- SrIn2As2 (P63/mmc): ML-HSE06 predicted energy band gap 0.39 eV
- β-In0.25Ga1.75O3/β-AlGaO3 heterostructure, strained to β-Al0.25In0.25Ga1.5O3 (001): an ML model of a dielectric-dependent hybrid+SOC (remark: this method failed a lab check) conduction band offset Ec(β-AlGaO3) − Ec(β-In0.25Ga1.75O3) 0.99 eV
- amorphous Ga0.45In0.43Si0.12O1.56: ML-r²SCAN+rVV10 (remark: a learned potential made the glass) formation energy per atom (E_form) -2.04 eV per atom
- RuRe on an a-Al2O3 substrate: ML-r2SCAN (remark: a learned potential made the glass; this method failed a lab check) effective metal work function 4.40 eV
- amorphous Al60Ta35Zr5 oxide: ML-r²SCAN+rVV10 (remark: a learned potential made the glass) ρ 5.47 g/cc
- silver orthoarsenate (P-3m1): ML-r2SCAN electronic contribution to the dielectric constant 4.86
- SrLaZn2In4 (Amm2): ML-r2SCAN modulus of rigidity 30.2 GPa
- Os on CdZnTe2(001): ML-r2SCAN interface energy E_int 2.11 J m-2
- lithium manganese oxide (Li6Mn2O7) (C2/c): ML-HSE06 electronic contribution to the dielectric constant 4.14
- Zr6OSn(11-23) (P-31c): ML-r2SCAN work function Φ 3.81 eV
- amorphous Si30Te54In16: ML-r²SCAN+rVV10 (remark: a learned potential made the glass) tensile modulus 23.8 GPa
- In0.125Ga0.875As/Al0.5Ga0.5P heterostructure, strained to GaAs (001): ML-HSE06+SOC (remark: this method failed a lab check) valence band offset Ev(In0.125Ga0.875As) − Ev(Al0.5Ga0.5P) 0.66 eV
- amorphous Ge0.22Si0.14Se0.64: ML-r²SCAN+D3 (remark: a learned potential made the glass) formation energy per atom (ΔEf) -0.27 eV per atom
- Ti-Pt-Al compound Ti4Pt2Al (R-3m): ML-r2SCAN modulus of rigidity 60 GPa
- MnSiAg6Te5 (P6_3/m): ML-r²SCAN+rVV10 hole mass 0.61 m_e
- zirconium nickel phosphide (ZrNi2P2) (I4/mmm): ML-PBEsol B0 194 GPa